Estimates, from a fitted model

For each compound: ML-estimated ΔH_f [eV/atom]; ML-estimated Debye θ [kelvin]; ML-estimated Young's modulus [GPa]; ML-estimated bulk modulus [gigapascals]
Re3Mo | 0.04 350 366 329
Hf0.95Y0.05O1.943 | -3.9 470 253 195
TaCl2N | -1.3 180 47.2 31.1
SrTbBr5 | -2.3 160 30.1 24.6
Fe2Se9Pb3 | -0.33 160 38.6 34.7
PdAs | -0.40 240 97 120
La54Sb17 | -0.75 190 68 42.6
Cs2NaLaF6 | -3.6 240 43.5 33.3
Ce23Mg4Pt7 | -0.58 150 49.8 40.9
SrCO2 | -2.3 320 58 57
Zr0.9Hf0.1B0.56 | -0.60 400 203 141
POs2Br11 | -0.39 120 15.8 11.7
Co4W | -0.02 440 298 242
Na2In3SiCl15 | -1.5 170 16.6 13.2
La8Te3 | -1.0 180 62 44.4
B3P3Se2S14 | -0.37 220 21.9 14.0